Estimated by a model fitted to DFT

estimated r2SCAN+rVV10 predicts that YSb(100)/TiAl(110) has a work of separation of 1.6 J/m².